Machine-learning estimates (not simulated directly)

When CuNiSc2O5 in P-6m2, No. 187 is calculated with ML-r2SCAN+U+rVV10, the modulus of rigidity is 49 GPa.
When AlNbO4 in I41md is calculated with ML-r2SCAN+U, the modulus of rigidity is 118 GPa.
When C16H14Br2N2 in P2_1/c, No. 14 is calculated with ML-DFT-r2SCAN, the modulus of rigidity is 4.3 GPa.
We ran ML-DFT-r2SCAN on Y2Ho2In9CoIr2 in P1, No. 1 and found that its modulus of rigidity is 39 GPa.
We ran ML-DFT-r2SCAN on CoGeS3 in C222_1, No. 20 and found that its modulus of rigidity is 21 GPa.
When Ba2ZnBiSb in P2_1/m, No. 11 is calculated with ML-DFT-r2SCAN, the modulus of rigidity is 14 GPa.
When TlSbO2 in C2/c, No. 15 is calculated with ML-r2SCAN+rVV10, the modulus of rigidity is 14 GPa.
When LaSi in Cmcm, No. 63 is calculated with ML-r2SCAN+rVV10, the modulus of rigidity is 43 GPa.
When Li4Ni3Mn(PO4)4 in P-1 is calculated with ML-r2SCAN+U, the modulus of rigidity is 56 GPa.
When SrPbZn2O2S2 in P3m1, No. 156 is calculated with ML-DFT-r2SCAN, the modulus of rigidity is 30 GPa.
When Sr8Ge3Rh16Pb9Cl4 in P-4m2, No. 115 is calculated with ML-DFT-r2SCAN, the modulus of rigidity is 29 GPa.
When C12H17OP in P2_1, No. 4 is calculated with ML-r2SCAN+rVV10, the modulus of rigidity is 4.7 GPa.
We ran ML-DFT-r2SCAN on Ti4GeAl3 in Im-3m, No. 229 and found that its modulus of rigidity is 65 GPa.
When Sr4PdSn in C2/c, No. 15 is calculated with ML-DFT-r2SCAN, the modulus of rigidity is 11 GPa.
We ran ML-DFT-r2SCAN on Ni15Al4Sb in P4/mmm, No. 123 and found that its modulus of rigidity is 100 GPa.
When Sc2PdS in Cmcm, No. 63 is calculated with ML-DFT-r2SCAN, the modulus of rigidity is 44 GPa.
We ran ML-DFT-r2SCAN on LaMg2H in Cmcm and found that its modulus of rigidity is 25 GPa.
We ran ML-r2SCAN+U on Mg4Ti3O10 in Pbca, No. 61 and found that its modulus of rigidity is 94 GPa.
We ran ML-r2SCAN+rVV10 on Sr2AlSbS5 in Cmc2_1, No. 36 and found that its modulus of rigidity is 25 GPa.
We ran ML-r2SCAN+rVV10 on LiHgIn3Bi4 in P-43m, No. 215 and found that its modulus of rigidity is 13 GPa.
We ran ML-DFT-r2SCAN on Pt3Ga2Al in P1, No. 1 and found that its modulus of rigidity is 65 GPa.
We ran ML-r2SCAN+rVV10 on RbLuBeSe3 in Cmcm, No. 63 and found that its modulus of rigidity is 21 GPa.
When CsNb12WO33 in Pmmm is calculated with ML-DFT-r2SCAN, the modulus of rigidity is 44 GPa.
When Ba4Sc10GaS16 in Cmcm is calculated with ML-DFT-r2SCAN, the modulus of rigidity is 41 GPa.
We ran ML-DFT-r2SCAN on Y11Mg5Al4In2Co2 in I4/mmm, No. 139 and found that its modulus of rigidity is 36 GPa.
We ran ML-DFT-r2SCAN on Mg8In7RuF40 in C2, No. 5 and found that its modulus of rigidity is 42 GPa.
When Ni2PdCu3 in R-3m, No. 166 is calculated with ML-DFT-r2SCAN, the modulus of rigidity is 68 GPa.
When HfZrS2 in R-3m is calculated with ML-r2SCAN+rVV10, the modulus of rigidity is 56 GPa.
When Ac5Zr4O15 in P2_1/c, No. 14 is calculated with ML-r2SCAN+U, the modulus of rigidity is 67 GPa.
When PdSb2O4 in P4_2/mbc, No. 135 is calculated with ML-r2SCAN+U, the modulus of rigidity is 15 GPa.
When Li2TiSnSe2S2 in P-1, No. 2 is calculated with ML-r2SCAN+D3, the modulus of rigidity is 23 GPa.
We ran ML-DFT-r2SCAN on Nb4CoSnRu2 in P4/mmm, No. 123 and found that its modulus of rigidity is 66 GPa.